Estimates from a network trained on simulations (not simulated directly)

Calculations on Ba2Cr2O6Sr (P-4) with ML-r2SCAN+U yield an n-type DOS effective mass of 3.0 m₀. Calculations on CoGa2Se4 (P-3m1) with ML-r2SCAN+rVV10 yield a (ρλ)_max (worst transport axis) of 367 ×10⁻¹⁶ Ω m².